Approximate values: calculated results with some random noise added.

With approximate HSE06, the site-energy difference ΔE (AlAs interior − GaAs interior) for Sn_Al or Sn_Ga at the AlAs/GaAs(001) interface (1.56×10¹⁴ atoms/cm²) is about 0.08 eV.
Estimated solute energy difference (germanium interior minus silicon interior) for interstitial bromine at the interface of germanium grown on (111)-oriented silicon (1.95×10¹⁴ atoms/cm²) (remark: another sort of site lies lower) (approximate HSE06): -0.63 eV.
Here the partition energy in Si0.75Ge0.25 relative to Si for H (interstitial) at the boundary between the Si0.75Ge0.25 layer and the underlying Si(110) (1.19×10¹⁴ atoms/cm²) (remark: the alloy is an ordered stand-in) is given by approximate HSE06 as about -0.04 eV.
The approximate r2SCAN result for the site-energy difference ΔE (AlN interior − GaN interior) of Be in place of Al or Ga at the interface of AlN on GaN(0001) (2.85×10¹⁴ per cm²) is 0.5 eV.
According to approximate HSE06, the site-energy difference ΔE (Al0.25Ga0.75As interior − GaAs interior) for Bi replacing As at the interface between Al0.25Ga0.75As and the GaAs(001) substrate (1.56×10¹⁴ atoms/cm²) equals about 0.03 eV.
Within approximate r2SCAN, the partition energy in GaAs relative to Ge for F (interstitial) at the boundary between the GaAs layer and the underlying Ge(001) (1.55×10¹⁴ atoms/cm²) comes to -0.2 eV.
With the approximate HSE06 functional, the partition energy in Si0.5Ge0.5 relative to Ge for Li (interstitial) at the boundary between the Si0.5Ge0.5 layer and the underlying Ge(001) (1.55×10¹⁴ atoms/cm²) (remark: the alloy is an ordered stand-in) works out to -0.3 eV.
In this work, the partition energy in Si0.5Ge0.5 relative to Ge for substitutional Sb on Ge or Si sites at the Si0.5Ge0.5/Ge(001) interface (1.55×10¹⁴ atoms/cm²) (remark: the alloy is an ordered stand-in) at the approximate r2SCAN level is about -0.22 eV.
At the approximate HSE06 level, the partition energy in Si0.5Ge0.5 relative to Si for Li (interstitial) at the boundary between the Si0.5Ge0.5 layer and the underlying Si(110) (1.19×10¹⁴ atoms/cm²) (remark: the alloy is an ordered stand-in) is about 0.01 eV.
Question: For the Al0.25Ga0.75N/GaN(0001) heterojunction with an interfacial Cu interstitial (2.85×10¹⁴ atoms/cm²), what is the site-energy difference ΔE (Al0.25Ga0.75N interior − GaN interior) in approximate HSE06? Answer: about -0.1 eV.
For C substituting for Ge or Si at the Si0.5Ge0.5/Si(110) heterointerface (1.19×10¹⁴ atoms/cm²) (remark: the alloy is an ordered stand-in), the partition energy in Si0.5Ge0.5 relative to Si at the approximate HSE06 level of theory is about 0.1 eV.
We consider Fe_Ga or Fe_In at the In0.25Ga0.75As/GaAs(001) interface (1.56×10¹⁴ atoms/cm²), for which the approximate r2SCAN site-energy difference ΔE (In0.25Ga0.75As interior − GaAs interior) is -0.2 eV.
The entry for Cl (interstitial) at the boundary between the Si0.75Ge0.25 layer and the underlying Si(110) (1.19×10¹⁴ atoms/cm²) (remark: the alloy is an ordered stand-in) records the approximate HSE06 partition energy in Si0.75Ge0.25 relative to Si as -0.2 eV.
